Neither calculated nor measured, every value below is a machine-learned model's estimate of what the named method would find. Some random noise has been added.

Result for a B_{Ge}-Au_{i} pair in diamond-cubic Ge (Fd-3m), surrogate DFT-HSE06 level, association energy (positive means attraction) for neutral pair from neutral constituents: 0.7 eV.
For a system consisting of a vacancy whose nearest neighbours include two Al in diamond cubic Si (Fd-3m) after capturing W at an interstitial site, the surrogate DFT-HSE06 interstitial binding energy (relative to the existing neutral cluster and a distant neutral interstitial, positive if bound) is about 2.9 eV.
The pair binding energy for neutral defects (isolated defects minus complex) that surrogate DFT-HSE06 assigns to Hf(Ge)-P(Ge) in α-germanium is 1.07 eV.
Surrogate DFT-HSE06 | Co on Si's site next to Mg on Ge's site in zinc-blende SiGe (F-43m, an ordered alloy) | binding energy (positive if they attract) (between neutral defects) | about 1.13 eV
Here the E_bind (neutral defects, positive means attraction) for Br on Ge's site next to interstitial Li in diamond-cubic Ge (Fd-3m) is given by surrogate DFT-HSE06 as about 1.1 eV.
Based on surrogate DFT-HSE06, the binding energy (positive if they attract) (between neutral defects) for a complex of P replacing Ge and Fe replacing Ge in zinc-blende SiGe (F-43m, an ordered alloy) is estimated at 1.4 eV.
The binding energy Eb (positive if bound) for neutral pair from neutral constituents obtained with surrogate DFT-HSE06 for Hf on Ge's site next to interstitial Co in diamond-cubic Ge (Fd-3m) is 1.3 eV.
Based on surrogate DFT-HSE06, the vacancy-dopant cluster binding energy (amount by which the neutral cluster lies below all its isolated neutral parts) for the InSb3V complex in diamond cubic Si is estimated at 6.3 eV.
Q: What is the surrogate DFT-HSE06 incremental interstitial binding energy for a vacancy whose nearest neighbours include one Te in diamond cubic Si (Fd-3m) after capturing interstitial Nb (remark: all defects neutral)? A: 3.0 eV.
This section concerns the Ni(i)–Li(Ge) center in diamond-cubic Ge (Fd-3m), whose pairing energy for neutral defects (positive = bound) in surrogate DFT-HSE06 is 2.7 eV.
For the complex binding energy for neutral pair from neutral constituents (isolated defects minus complex) of the complex formed by a Fe interstitial and a substitutional Hf atom in germanium, surrogate DFT-HSE06 yields 1.0 eV.
Evaluating the pair binding energy (neutral pair from neutral constituents, positive if bound) for Bi on the Si site next to interstitial Cr in zinc-blende SiGe (F4̄3m, modeled as an ordered alloy) with surrogate DFT-HSE06 gives about -0.4 eV.
With exchange and correlation described by surrogate DFT-HSE06, the interstitial detachment energy (cost of moving the added interstitial far from the cluster, all species neutral) for the complex formed when a single B interstitial joins a vacancy decorated with one C on adjacent substitutional sites in α-Ge is 5.0 eV.
With surrogate DFT-HSE06, the binding energy (positive if they attract) (between neutral defects) for the La–Na complex (La_Si–Na_i) in zinc-blende SiGe (ordered mixed crystal) is 2.2 eV.
Checked the surrogate DFT-HSE06 complex binding energy for neutral defects (isolated defects minus complex) for a substitutional C atom neighboring a substitutional Na atom (C_Si–Na_Si) in Si-I and got 1.4 eV.
The surrogate DFT-HSE06 functional places the trapping energy (energy released when the neutral cluster binds one more neutral interstitial) for the Cr interstitial trapped by the vacancy-dopant cluster P3V in Ge at about 3.7 eV.
